ScNb4InO9 [#148]; ML-r2SCAN; me*: 5.6 m0
amorphous Nb17.4Ti11.5Zn2.2O68.8; ML-r²SCAN with HSE06's shift (remark: a learned potential made the glass; this method failed a lab check); predicted E_Tauc: 4.10 eV
amorphous Al16.9La13.8Si7.7O61.5; ML-r2SCAN (remark: a learned potential made the glass); formation energy: -3.34 eV per atom
Sc8As3SeO4 [#166]; ML-r2SCAN; plasma frequency: 3.02 eV
Sr0.5Ba0.5HfO3/SrSn0.25Zr0.75O3 interface grown on Ba0.5Pb0.5Zr0.5Ti0.5O3(001); an ML model of a dielectric-dependent hybrid + SOC (remark: this method failed a lab check); VBM of Ba0.5Sr0.5HfO3 relative to SrZr0.75Sn0.25O3: 0.11 eV
Ga0.6875In0.3125Sb/GaSb0.5625As0.4375 interface grown on InP(001); ML-HSE06 + SOC (remark: this method failed a lab check); CBM of GaAs0.4375Sb0.5625 relative to In0.3125Ga0.6875Sb: -0.17 eV
Fe4Ni9V3 [#25]; ML-r2SCAN; ΔEf: -0.13 eV per atom
Mg2SnO4 [P1]; ML-r2SCAN; predicted bandgap: 3.16 eV